Learned estimates of DFT results for known or invented materials

- cubic MgSe(100)/orthorhombic ZnSb(100): ML-r²SCAN+rVV10 with HSE06 band edges ΔEv (MgSe relative to ZnSb) -1.0 eV
- K12Sr4Pu2Se3S6O30 (Pc), (10-2) surface: ML-r²SCAN+D4 valence band maximum below the vacuum level 2.7 eV
- HfTa2Co2CuInSn2(100) (Imm2): ML-PBEsol E_surf 2.2 J m-2
- Ho2Cu6AsPd7 (P1): ML-r2SCAN B0 144 GPa
- MgW on a-HfO2, interfacial oxygen 4.5 nm⁻²: ML-r2SCAN (remark: a learned potential made the glass) W_sep (unrelaxed) 3.1 J m-2
- C2N2Se (Cmce), neutral V_N, under nitrogen-rich conditions: ML-r²SCAN+rVV10 E_f 1.8 eV
- La2SbO5 (Pc): ML-HSE06 predicted VBM–CBM gap 3.1 eV
- LaPdBi2 (I4/mmm): ML-r²SCAN+rVV10 modulus of elasticity in shear 27 GPa
- HfNb7Co2NiMo6(10-14) (P-3m1): an ML model of the study of adsorption in HSE06 (starting from r²SCAN's structures) ΔE_ads(OH) at the HSE06 level -1.9 eV
- Nb6WRh(210) (Pm-3): ML-r2SCAN vacuum work function 4.1 eV
- Y6Mg15Sc12Al2Pt (Cmmm): ML-r2SCAN modulus of elasticity in shear 29 GPa
- GaAlAs2 (P-4m2), As vacancy: ML-DD-RSH-CAM (remark: further charges may be stable) (+/0) charge transition level above the VBM 1.2 eV
- CaIn6Ni2Pd6(111) (P-4m2): an ML model of the study of adsorption in HSE06 (starting from r²SCAN's structures) energy of hydrogen adsorption with the Heyd–Scuseria–Ernzerhof (HSE06) functional -0.6 eV
- amorphous Mo58Zr22Ta20 oxide: ML-r²SCAN+rVV10 (remark: a learned potential made the glass) formation energy relative to the pure elements -2.7 eV/atom
- Al(111) on SiO2(100) (rutile structure): ML-r²SCAN+rVV10 with HSE06 band edges ΦBn 2.1 eV
- Ge0.17As0.26P0.57 glass: ML-r²SCAN+rVV10 (remark: a learned potential made the glass) modulus of elasticity in tension 39 GPa